# Neural-network predictions (not first-principles results)

ML-r2SCAN+U run on BiRuO4 (P2_1/c, no. 14), for T = 300 K finished: lattice contribution to thermal conductivity in the isotopically pure limit = 3.04 W/mK